# Output of a DFT surrogate

Ca1 Cd1 O7 P2 (100) (space group #2) / ML-r2SCAN / ionization energy: 7.49 eV
C1 La1 O7 Re1 (110) (space group #14) / ML-r2SCAN+rVV10 / ionization energy: 8.08 eV
GaP2O6F (space group C2/c), (11-2) surface / ML-r2SCAN / ionization energy: 8.64 eV
Al2 Si1 Te1 (110) (space group #122) / ML-r2SCAN+rVV10 / ionization energy: 5.13 eV